* Cd7Mg2O16Zn7 [Cm]: ML-r2SCAN mean electron effective mass 0.191 electron masses